Values estimated by a neural network for possibly hypothetical materials (not calculations).

Calculations on LaNiAsO [P4/nmm, tetragonal] with ML-r2SCAN meta-GGA yield an E_form of -2.04 eV per atom. Calculations on SrSiF6 [Cmme, orthorhombic] with ML-r2SCAN meta-GGA yield an E_form of -3.75 eV per atom.